Predictions of a model fitted to DFT for known or invented materials (not simulated directly).

Compound & Symmetry & Case & Method & Remark & Result \\
\hline
ScNi$_{2}$ on O-terminated diamond(001) & - & - & ML-r²SCAN with HSE06 band edges & this method failed a lab check & electron barrier height 3.71 eV \\
Ba(110)–C-terminated ζ-Fe2N-type W$_{2}$C(110) interface & - & - & ML-r²SCAN+rVV10 & this method failed a lab check & work of separation 2.15 J m-2 \\
MgCu$_2$SiGe$_3$Bi$_2$Te$_{10}$ & P$\bar{1}$ & - & ML-GW (G₀W₀@r²SCAN) & - & predicted energy band gap 0.92 eV \\
Cr(110) contact to monolayer HfS$_{2}$ & - & - & ML-r²SCAN+rVV10 & - & unrelaxed work of adhesion 2.41 J m-2 \\
GaSeSi & No. 164 & temperature: 300 & ML-r²SCAN+D4 & - & average LTC at 300 K excluding isotope scattering, from r2SCAN Boltzmann transport calculations 27.9 W/(m·K) \\
ReTi on amorphous Al2O3 & - & - & ML-r2SCAN & a learned potential made the glass & unrelaxed W$_{sep}$ 3.35 J m-2 \\
Au$_{2}$La$_{5}$Ni$_{2}$ & No. 53 & - & ML-r2SCAN & - & plasma frequency ω$_{p}$ 1.89 eV \\
Pnma Ni2Ge(100) on R-3m YOF(0001) & - & - & ML-r²SCAN+rVV10 with HSE06 band edges & this method failed a lab check & electron barrier height 3.04 eV \\
Sc4LaAgZn2 & R-3m & - & ML-r2SCAN & - & modulus of elasticity in shear 31.4 GPa \\
La$_{3}$Zr$_{4}$ & No. 71 & Va$_{Zr}$ migration, path: the easiest & ML-r²SCAN on a learned potential's paths & - & E$_{mig}$ 0.74 eV \\
PbZr0.5Sn0.5O3/Ba0.5Ca0.5Hf0.75Ti0.25O3 on SrSnO3(001) & - & - & an ML model of a dielectric-dependent hybrid + spin-orbit coupling & this method failed a lab check & barrier height for holes going from PbZr$_{0.5}$Sn$_{0.5}$O$_{3}$ to Ba$_{0.5}$Ca$_{0.5}$Hf$_{0.75}$Ti$_{0.25}$O$_{3}$ 1.01 eV \\
Li$_{3}$N$_{4}$NbSr$_{2}$ & No. 15 & (100) surface & ML-r2SCAN & - & surface energy 1.00 J m-2 \\